Task: estimate the ML-r²SCAN+rVV10 result for Zr–Ta–Al–O glass (20.2 at.% Zr, 9.6 at.% Ta, 2.2 at.% Al and 67.9 at.% O) (remark: a learned potential made the glass).
Answer: formation energy per atom -3.4 eV/atom